Q: What does ML-r2SCAN and HSE06 give for NaSn2F5 [P42/nbc]?
A: The static dielectric constant κ is 14.8.

Q: What does ML-r2SCAN give for hexagonal Ba2 O6 Rh1 Ta1 [P63/mmc, No. 194]?
A: The static dielectric constant κ is 22.3.

Task: estimate the ML-r2SCAN result for orthorhombic Cl1 O8 P1 Pr4 [Pmn21, No. 31].
Answer: static dielectric constant κ 17.4

Task: estimate the ML-r2SCAN+U, with HSE06's ε∞ result for triclinic B4 Li4 Mn3 Ni1 O12 [P1, No. 1].
Answer: static dielectric constant κ 7.5

Task: estimate the ML-r2SCAN+U and HSE06 result for CeTa2TlMo3O15 [P21/c].
Answer: static dielectric constant κ 19.2

Task: estimate the ML-HSE06 result for W6PoSe6S5 [P31m].
Answer: static dielectric constant κ 11.5

Q: What does ML-r2SCAN give for monoclinic Ca9 N10 Si3 [Pm, No. 6]?
A: The static dielectric constant κ is 17.0.

Q: What does ML-r2SCAN give for orthorhombic Ag1 S2 Sc1 [P212121, No. 19]?
A: The static dielectric constant κ is 20.8.

Q: What does ML-r2SCANh give for orthorhombic Np1 O4 Sr2 [Pbam, No. 55]?
A: The static dielectric constant κ is 13.2.

Q: What does ML-r2SCAN give for tetragonal Hf1 N2 Zn1 [I-42d, No. 122]?
A: The static dielectric constant κ is 12.5.

Q: What does ML-r2SCAN+rVV10 give for rhombohedral Ge1 H3 K1 O4 [R-3, No. 148]?
A: The static dielectric constant κ is 5.60.

Q: What does ML-r2SCAN and r2SCAN+rVV10 give for Fr4U2I9Br3 [P2/c]?
A: The static dielectric constant κ is 7.1.

Task: estimate the ML-r2SCAN result for rhombohedral calcium metastannate [R-3, No. 148].
Answer: static dielectric constant κ 10.1

Q: What does ML-r2SCAN and r2SCAN+rVV10 give for Cd(NH3)4C2O4 [P-1]?
A: The static dielectric constant κ is 4.65.

Task: estimate the ML-r2SCAN result for monoclinic Cr1 O6 W1 [P21/c, No. 14].
Answer: static dielectric constant κ 23.2

Q: What does ML-r2SCAN give for monoclinic Ag1 Au7 F45 Tl7 Zn1 [P21/c, No. 14]?
A: The static dielectric constant κ is 6.8.

Q: What does ML-r2SCAN+U and HSE06 give for monoclinic Ni1 O12 P4 Zn1 [C2/c, No. 15]?
A: The static dielectric constant κ is 5.97.

Task: estimate the ML-r2SCAN and r2SCAN+rVV10 result for NbVS3 [P6322].
Answer: static dielectric constant κ 18.5

Q: What does ML-r2SCAN give for hexagonal B1 F2 Ga1 O3 Sr1 [P-62c, No. 190]?
A: The static dielectric constant κ is 11.7.

Q: What does ML-r2SCAN give for Sr2ScSbO6 [P21/c]?
A: The static dielectric constant κ is 18.9.

Task: estimate the ML-r2SCAN+U and HSE06 result for triclinic N2 O6 Ti1 [P-1, No. 2].
Answer: static dielectric constant κ 9.4

Q: What does ML-r2SCAN+U and PBEsol+U give for orthorhombic Ge2 Pd1 Rb6 S8 [Ibam, No. 72]?
A: The static dielectric constant κ is 7.6.

Q: What does ML-r2SCANh give for tetragonal Ba2 O1 Se1 [P4/nmm, No. 129]?
A: The static dielectric constant κ is 18.1.

Q: What does ML-r2SCAN+U and HSE06 give for monoclinic O1 Se1 Ti1 [P21/c, No. 14]?
A: The static dielectric constant κ is 30.9.